To the reader: each result here is what a machine-learned model estimates the named functional would give, not a calculation or measurement. Some random noise has been added.

If you need the interfacial work of separation (both surfaces relaxed, impurity retained by the one that binds it more strongly) for a layer of In(101) on a substrate of tungsten carbide-type MoC(10-11) with P impurities at 1.1e15 cm⁻² sandwiched between them (remark: this method has passed no lab check, and failed one on pairs that react), surrogate r2SCAN+rVV10 gives 0.7 J/m².
For the separation energy per unit area (after relaxation, impurity kept on the side that minimizes the energy) for the interface between Pt(111) and fluorite-type CaF2(111) containing H at 3.4 atoms per nm² (remark: this method failed a lab check: a work of adhesion's change between two substrates), the surrogate r2SCAN+rVV10 value is about 0.4 J/m2.
Surrogate r2SCAN+rVV10 interfacial work of separation (both surfaces relaxed, impurity retained by the one that binds it more strongly) for the interface between Ni(111) and ZrO2(100) (polar orthorhombic hafnia structure) containing 1/3 ML of Ti (remark: this method failed a lab check: a work of adhesion's change between two substrates): about 2.8 J/m2.
For reference, the surrogate r2SCAN relaxed separation work (lower of the values for leaving the impurity on the film or on the substrate) for O-ended PtCoO2(0001) (delafossite structure) covered first with H at a dose of 1.3e15 cm^-2 and then with Pt(111) (remark: not checked against measurements) is 0.56 J/m2.
Surrogate r2SCAN+rVV10 puts the work of separation for an overlayer of CoAl(110) on B-ended ScB2(0001) (aluminium diboride structure) with Mg at a dose of 3.5e14 cm^-2 at the buried interface (remark: this method has passed no lab check, and failed one on pairs that react) at 1.4 J/m2.
Note on Pt(111) on spinel-type MgAl2O4(001) with 6.9 atoms/nm² of C trapped beneath the film (remark: this method failed a lab check: a work of adhesion's change between two substrates): work of separation (relaxed, with the impurity staying on whichever surface gives the lower energy) with surrogate r2SCAN+rVV10 is 0.5 J/m².
At the surrogate r2SCAN level, the relaxed work of separation (cost per unit area of detaching the film, with the impurity on the more favourable face) for C-ended antiperovskite-type Ti3AlC(111) covered first with a sheet density of 9.5e14 O atoms per cm² and then with Ta(110) (remark: not checked against measurements) is about 3.31 J/m².
Going by surrogate r2SCAN+rVV10, the work of separation after relaxation for the interface between CuAu(101) and YB6(111) (calcium hexaboride structure) containing Zr at a dose of 6.1e14 cm^-2 (remark: this method has passed no lab check, and failed one on pairs that react) should be 2.94 J/m2.
For the relaxed adhesion energy (work per area to split the interface, minimized over which surface keeps the impurity) for Au(001) on rutile-type ZnF2(110) with B impurities at 7.7e14 cm⁻² trapped beneath the film (remark: this method failed a lab check: a work of adhesion's change between two substrates), the surrogate r2SCAN+rVV10 value is 0.4 J/m².
For an interface holding 0.20 ML of P between W(110) and α-cristobalite-type SiO2(111) (remark: not checked against measurements), the relaxed interfacial work of separation at the surrogate r2SCAN level of theory is about 0.1 J/m².
